# Properties predicted by machine learning for known or invented materials

Calculations on Pd3S2 (palladium sulfide) (R32) with ML-r²SCAN yield a lowest principal unscreened plasma frequency of 3.15 eV.
With ML-r²SCAN, we obtain for intermetallic Zr3RhPd (Cmcm) a lowest principal unscreened plasma frequency of 3.05 eV.